Approximate values from a learned model for possibly hypothetical materials.

an ML model of the study of a defect (r2SCAN, against HSE06's band edges) predicts that In-site Al in ordered In0.5Ga0.5N (space group Pna21) (remark: further charges may be stable) has a ΔHf of the defect at EF = E_VBM + Eg/2 in its most favorable growth limit of 0.3 eV. ML-r2SCAN meta-GGA predicts that a neutral vacancy on the Pd sublattice in HfAg2Pd8Au13 (space group Cmc21) (Pd-rich regime) has an E_form of 0.7 eV. ML-r2SCAN meta-GGA predicts that V3W on amorphous Al2O3 (remark: a learned potential made the glass) has an ideal work of separation with unrelaxed surfaces of 3.0 J/m^2. ML-HSE06 hybrid DFT gives Tl2ZnGeTe4 (space group I-42m) a high-frequency relative permittivity of 11. ML-r2SCAN with hybrid band edges predicts that the a-Si0.9Ti0.1O1.95/InSb heterojunction (remark: a learned potential made the glass; this method failed a lab check) has a ΔEc (Si0.9Ti0.1O1.95 minus InSb) of 3.9 eV. ML-r2SCAN meta-GGA predicts that the (01-12) surface of CsNO2 (space group P3121) has an IP of 4.7 eV. ML-HSE06 hybrid DFT gives a S-on-Ge antisite in HfGeS3 (space group Pnma) (remark: further charges may be stable) a charge-state transition level (1+/0) referenced to the VBM of 0.3 eV. ML-r2SCAN meta-GGA gives the VCrMn4Pd6Au6 (100) surface (space group Pmmm) a specific surface energy of 1.5 J/m^2. ML-r2SCAN meta-GGA gives Sr2Pd5Zn3 (space group Pbcm) a plasma frequency of 3.3 eV. ML-HSE06, on the structure from r2SCAN predicts that MgSc6Be3Si3O19 (space group P1) has a high-frequency relative permittivity of 3.3. ML-r2SCAN on a learned potential's paths predicts that Sr vacancy hopping in Ba3SrTc2N6 (space group P-1) (ion charge: 2, path: the easiest) has an Em of 1.9 eV. ML-r2SCAN+U predicts that Sc2Ti4O9 (space group Cc) has an effective hole mass of 15 m0. ML-r2SCAN+U predicts that Ac2F5 (space group C2/c) has an enthalpy of formation of -3.9 eV per atom. ML-r2SCAN, quasi-harmonic to first order gives AgAsO3 (space group P-1) a direction-averaged linear expansion coefficient αL(300 K) computed with the r2SCAN functional of 13 ×10⁻⁶ K⁻¹. ML-r2SCAN+rVV10 predicts that a single hafnium impurity atom in Sb (antimony) (space group R-3m) has a solution energy relative to the elemental solute of 0.7 eV. ML-r2SCAN meta-GGA gives Sm3WO6(BO3) (space group P63) an electron effective mass m* of 3 m0. ML-r2SCAN+rVV10 with HSE06 band edges gives Pm-3m BaSnO3(100) on P21/m V2O5(001) a VBO (BaSnO3 − V2O5) of 1.7 eV. ML-r2SCAN meta-GGA predicts that the Y2TlAs3 (010) surface (space group Cmmm) has a specific surface energy of 0.5 J/m^2. ML-r2SCAN meta-GGA gives the Er5Ga3/3C-SiC(001) interface an areal energy density of the interface of 1.5 J/m^2. ML-r2SCAN, quasi-harmonic to first order predicts that MgTiO3 (magnesium titanate) (space group R-3) has a direction-averaged linear expansion coefficient αL(300 K) computed with the r2SCAN functional of 8 ×10⁻⁶ K⁻¹. ML-r2SCAN meta-GGA gives Na in the Rh matrix (T = 650 K) a Gibbs energy of GB segregation of -0.7 eV. ML-r2SCAN meta-GGA gives RbMg2GaSe4 (space group I-42m) an ion-clamped dielectric constant (r²SCAN) of 4.6. ML-DD-RSH-CAM predicts that Ba-site Pr in Ba2MgGa2P4 (space group C2/m) (remark: further charges may be stable; 4f levels left out) has a charge-state transition level (1+/0) referenced to the VBM of 0.9 eV. ML-r2SCAN+rVV10 gives the zinc-blende BN(110)/trigonal BaMg2Bi2(0001) interface (remark: this method failed a lab check) a W_sep of 0.5 J/m^2.